{"compound": "Au3Pd2Ca", "space_group": "P6/mmm", "method": "ML-r²SCAN", "hydrostatic bulk modulus [GPa]": 118}